{"formula": "InFe₂Sb₅O₁₆", "sg": "Pc", "xc": "ML-r2SCAN+U", "bulk modulus of elasticity [GPa]": 180}
{"formula": "Te₈H₁₆AlO₁₂", "sg": "P-1", "case": "(001) slab", "xc": "ML-r2SCAN+U+rVV10", "isotropic surface stress f (tensile positive) [N/m]": 0.11}
{"formula": "CaSc2Ge", "sg": "Cmcm", "xc": "ML-r2SCAN", "imaginary part of the interband dielectric function at 1.25 eV": 17.4}
{"formula": "V-Al compound VAl₁₄", "sg": "P4₂/mnm", "xc": "ML-r2SCAN", "figure of merit ρλ along the optimal transport axis [×10⁻¹⁶ Ω m²]": 14.2}